Learned estimates of DFT results for materials that may not exist (not calculations):

ML-HSE06 gives AlCoRbF6 (space group P-1, #2) an estimated band gap of 5.11 eV.
ML-HSE06 predicts that Cr2Sr2NaKCl12 (space group Pmc2_1, #26) has an estimated band gap of 3.83 eV.
ML-HSE06 gives Ta5Hf7N18 (space group P-3m1, #164) an estimated band gap of 0.00 eV.
ML-DD-r²SCANH with spin-orbit coupling predicts that BiBaRbTeO6 (space group R3, #146) has an estimated band gap of 2.93 eV.
ML-HSE06 predicts that AlGa3Ag3CuTe8 (space group P2, #3) has an estimated band gap of 1.23 eV.
ML-HSE06 predicts that Sr2SeF2 (space group I4/mmm) has an estimated band gap of 3.87 eV.
ML-HSE06 gives Ga2RhGe (space group P4_2/mnm, #136) an estimated band gap of 0.00 eV.
ML-HSE06 predicts that C5H4 (space group I-42m) has an estimated band gap of 4.60 eV.
ML-HSE06 predicts that PbHgY6O12 (space group R3, #146) has an estimated band gap of 3.10 eV.
ML-GW (G₀W₀@r²SCAN) predicts that AlMgSiAs3 (space group C222_1, #20) has an estimated band gap of 2.25 eV.
ML-HSE06 gives Au9Pd3Yb3Li4 (space group P4/n, #85) an estimated band gap of 0.00 eV.
ML-PBE0 predicts that Nb4Ca4Sr2O15 (space group P-1, #2) has an estimated band gap of 1.20 eV.
ML-HSE06 gives AgAcTeSe (space group R-3m, #166) an estimated band gap of 2.18 eV.
ML-HSE06 predicts that SnIrCoMg (space group F-43m, #216) has an estimated band gap of 0.00 eV.
ML-HSE06 gives ThGd3Rb6K3Cl22 (space group P6_3/mmc, #194) an estimated band gap of 4.63 eV.
ML-HSE06 predicts that Ga5Tb3O12 (space group Ia-3d, #230) (remark: 4f levels left out) has an estimated band gap of 5.29 eV.
ML-HSE06 gives TlGaBr6 (space group P-31c, #163) an estimated band gap of 2.27 eV.
ML-GW (G₀W₀@r²SCAN) predicts that BaSnAs2O8 (space group C2/m, #12) has an estimated band gap of 6.01 eV.
ML-GW (G₀W₀@r²SCAN) predicts that C16H16NOP (space group P2_1, #4) has an estimated band gap of 5.79 eV.
ML-HSE06 predicts that ScYb3Sr3Te8 (space group R-3m, #166) has an estimated band gap of 0.79 eV.
ML-HSE06 gives NaAl5Po5S3 (space group P-43m) an estimated band gap of 2.03 eV.
ML-HSE06 gives C8H16N2O3 (space group Fdd2, #43) an estimated band gap of 6.16 eV.
ML-DD-RSH-CAM with spin-orbit coupling predicts that RbZr2(AsO4)3 (space group R-3c) has an estimated band gap of 8.80 eV.
ML-HSE06 gives Li2In2Ga2FeF16 (space group Ibca) an estimated band gap of 2.63 eV.
ML-HSE06 predicts that InZnMgCuSe4 (space group I-4, #82) has an estimated band gap of 1.67 eV.
ML-HSE06 predicts that In2NaCsTe4 (space group C2/c, #15) has an estimated band gap of 2.04 eV.
ML-HSE06 predicts that Ru3CrSrKO10 (space group P2_1/m, #11) has an estimated band gap of 0.48 eV.
ML-HSE06 predicts that SnAlBa2S5 (space group Imm2, #44) has an estimated band gap of 0.17 eV.
ML-HSE06 gives NbCa4Li3Ba3Te9 (space group P-1, #2) an estimated band gap of 1.09 eV.
ML-HSE06 predicts that TiHf2O6 (space group C2/m, #12) has an estimated band gap of 4.66 eV.
ML-HSE06 gives CdCrTl2LiF8 (space group P-3, #147) an estimated band gap of 4.84 eV.
ML-HSE06 predicts that HfPaCu14H17Pt15 (space group R-3m, #166) has an estimated band gap of 0.00 eV.